Predictions of a model fitted to DFT for known or invented materials (not calculations)

When amorphous Al51Sr38Si11 oxide is calculated with ML-HSE06 (remark: a learned potential made the glass), the estimated bandgap with tail states is 4.94 eV.

We ran ML-r2SCAN+D3 on amorphous Se₀.₈₇As₀.₁₃ (remark: a learned potential made the glass) and found that its estimated Eg (without band tails) is 1.61 eV.

We ran ML-HSE06 on amorphous Ti51Ga38La11 oxynitride with 10% N (remark: a learned potential made the glass) and found that its estimated bandgap with tail states is 3.73 eV.

When amorphous Si45Y29Sr26 oxynitride with 35% N is calculated with ML-HSE06 (remark: a learned potential made the glass), the estimated bandgap with tail states is 3.92 eV.

When amorphous Mg48Si43Sr9 oxynitride with 13% N is calculated with ML-HSE06 (remark: a learned potential made the glass), the estimated bandgap with tail states is 4.43 eV.

We ran ML-r2SCAN on amorphous Si₀.₈Al₀.₁₄Ti₀.₀₆Ox (remark: a learned potential made the glass) and found that its estimated bandgap with tail states is 3.54 eV.

When amorphous Te₀.₅₂As₀.₂₅Si₀.₂₃ is calculated with ML-HSE06 (remark: a learned potential made the glass), the estimated Eg (without band tails) is 1.62 eV.

We ran ML-HSE06 on amorphous Se₀.₆₁Ge₀.₂₆Si₀.₁₃ (remark: a learned potential made the glass) and found that its estimated Eg (without band tails) is 2.34 eV.

We ran ML-r2SCAN on amorphous Y74Sb26 oxide (remark: a learned potential made the glass) and found that its estimated bandgap with tail states is 3.48 eV.

We ran ML-HSE06 on amorphous Ge12Sb21Si21Te41Se5 (remark: a learned potential made the glass) and found that its estimated Eg (without band tails) is 1.45 eV.

We ran ML-HSE06 on amorphous Sb80Y20 oxide (remark: a learned potential made the glass) and found that its estimated bandgap with tail states is 3.67 eV.

When amorphous Mg₀.₄₇Si₀.₄₂Ta₀.₀₇Ti₀.₀₄Ox is calculated with ML-HSE06 (remark: a learned potential made the glass), the estimated bandgap with tail states is 4.91 eV.

When amorphous AlLuOx (Al:Lu = 63:37) is calculated with ML-r2SCAN (remark: a learned potential made the glass), the estimated bandgap with tail states is 4.07 eV.

We ran ML-r2SCAN+D3 on amorphous Ge₀.₅₇Se₀.₄₃ (remark: a learned potential made the glass) and found that its estimated Eg (without band tails) is 1.33 eV.

We ran ML-r2SCAN+D3 on amorphous Si15Sb12Se73 (remark: a learned potential made the glass) and found that its estimated Eg (without band tails) is 1.63 eV.

When amorphous silicon scandium yttrium aluminum oxynitride (Si₀.₄Sc₀.₂₅Y₀.₁₉Al₀.₁₆O₁.₂₇₉N₀.₂₈₁) is calculated with ML-HSE06 (remark: a learned potential made the glass), the estimated bandgap with tail states is 4.55 eV.